Estimates, from a fitted model

For each compound: ML-estimated enthalpy of formation [eV atom⁻¹]; ML-estimated volume per atom [Å³]; ML-estimated Debye temperature [K]
Ta$_{0.15}$Nb$_{0.85}$C$_{0.87}$, -0.71 11.72 639
TeS2, 0.00 26.2 177
KCdH$_3$, -0.13 15.62 278
Ru$_{0.45}$Co$_{0.55}$O$_2$, -1.14 9.83 565
KAlH$_2$CS$_5$, -0.66 20.7 233
Cr$_3$Pt$_5$, -0.24 14.35 343
Gd3Cd3P5, -0.98 22.9 271
silver hexafluorotitanate, -2.47 13.84 196
ZrBi$_3$, -0.35 28.2 154
C$_6$H$_4$Te$_4$, 0.40 17.70 166
Cu$_{12}$Y$_4$O$_{13}$, -1.79 12.51 332
LiSrN, -0.60 17.35 372
Na$_4$WS$_5$, -1.09 22.8 220
Si$_3$Te$_2$Se$_7$Br$_{10}$, -0.51 31.7 132
AuGe$_4$, 0.05 19.08 230
MoF4, -2.50 12.94 315